Predictions of a model fitted to DFT for known or invented materials

Calculations on ML GaS in contact with AuAl₂(111) with ML-r2SCAN+rVV10 yield a work per unit area to rigidly separate the interface of 0.32 J/m^2.